Crystal & Space group & System & Functional & Remark & Result \\
\hline
Co6Ge2B & P-62m & - & ML-r2SCAN, quasi-harmonic to first order & - & mean linear thermal expansion at 300 K by r2SCAN 13.0 10⁻⁶/K \\
triclinic MnMgO$_3$ & P$\bar{1}$ & - & ML-r2SCAN+U and HSE06 & - & electronic permittivity 4.85 \\
CaY6Zn3O16 & P4/ncc & (001) surface & ML-r2SCAN & - & ionization potential 4.77 eV \\
orthorhombic IrAlMgS$_4$ (100) surface & Imma & - & ML-r2SCAN & - & surface energy 0.86 J/m² \\
orthorhombic Mg$_3$GeS$_4$ & Pmm2 & - & ML-r2SCAN+rVV10 & - & mean electron mass 0.36 electron masses \\
film of LaOF(100) on PbSe(100) & - & - & ML-r2SCAN+rVV10 & this method failed a lab check & work of separation 0.68 J/m² \\
tetragonal CuLaOSe & P4/nmm & $\mathrm{Mg_{La}}$ defect & ML-r2SCAN with HSE06 band edges & further charges may be stable & transition level above valence band (0/-1) 0.01 eV \\
a-SiO$_2$/(Dy,Gd)O$_x$/a-HfO$_2$ (interlayer with Dy:Gd = 50:50 and 10.9×10¹⁴ cations cm⁻²) & - & - & ML-r2SCAN & a learned potential made the glass; this method failed a lab check; the HfO2 is largely crystalline & threshold shift -0.416 V \\
Cmcm BaPd(010) on C2/m Ga2O3(100) & - & - & ML-r2SCAN+rVV10 with HSE06 band edges & this method failed a lab check & electron barrier -0.16 eV \\
rhombohedral AgTlAsPS$_4$ & R$\bar{3}$ & - & ML-r2SCAN & - & mean electron mass 1.55 electron masses \\
tetragonal AlFr$_2$Te$_2$I (112) surface & I$\bar{4}$m2 & - & ML-r2SCAN & - & ionization potential 4.46 eV \\
NaTaN2 & I-42d & (101) surface & ML-r2SCAN & - & adsorption energy of S by r2SCAN -2.27 eV \\